Surrogate-model predictions

## Fm-3m Cs2PbCl6(100) on F-43m ZnS(110)
estimated r²SCAN+rVV10 results
work of separation: 0.18 J/m²

## zirconium monogermanide (001)/rubidium hexachloroplatinate (111) junction
estimated r²SCAN+rVV10 results
remark: this method failed a lab check: work of separation
work of separation: 0.92 J/m²

## RbLuS2(0001)/hexagonal zinc sulfide (0001)A junction
estimated r²SCAN+rVV10 results
work of separation: 0.24 J/m²

## pentamolybdenum trisilicide (100)/barium chloride (100) junction
estimated r²SCAN+rVV10 results
remark: this method failed a lab check: work of separation
work of separation: 1 J/m²

## ZrIr3(111)/indium germanate (110) junction
estimated r²SCAN+rVV10 results
remark: this method failed a lab check: work of separation
work of separation: 2.09 J/m²

## ruthenium diboride (110)/Co2FeAl(100) junction
estimated r²SCAN+rVV10 results
work of separation: 4.27 J/m²

## LaZn(110)/cubic lanthanum(110) junction
estimated r²SCAN+rVV10 results
work of separation: 1.83 J/m²

## magnesium oxide (100)/AgCd2GaS4(100) junction
estimated r²SCAN+rVV10 results
work of separation: 0.48 J/m²

## Cu3Sn(001)/magnesium hydride (101) junction
estimated r²SCAN+rVV10 results
remark: this method failed a lab check: work of separation
work of separation: 0.94 J/m²

## tantalum nitride (10-10) [P-6m2]/Pd4Se(100) junction
estimated r²SCAN+rVV10 results
work of separation: 2.13 J/m²

## arsenic(0001)/trivanadium silicide (110) junction
estimated r²SCAN+rVV10 results
work of separation: 3.78 J/m²

## silver(110)/NbRu(101) junction
estimated r²SCAN+rVV10 results
work of separation: 2.58 J/m²

## Ir(111) on NbN(110) (rock salt structure)
estimated r²SCAN+rVV10 results
remark: this method has passed no lab check, and failed one on pairs that react
work of separation: 4.1 J/m²

## dysprosium dihydride (111)/scandium chloride (0001) junction
estimated r²SCAN+rVV10 results
remark: this method failed a lab check: work of separation
work of separation: 0.47 J/m²

## lanthanum antimonide (100)/titanium monoxide (20-1) junction
estimated r²SCAN+rVV10 results
work of separation: 1.15 J/m²

## zinc(0001)/cobalt(II) fluoride (100) junction
estimated r²SCAN+rVV10 results
remark: this method failed a lab check: work of separation
work of separation: 0.46 J/m²